# Properties predicted by machine learning (not first-principles results)

* K2NiSb2 (Cmcm, no. 63): ML-r2SCAN+rVV10 (remark: without LO-TO splitting) maximum zone-center phonon frequency (no LO-TO splitting) 249 1/cm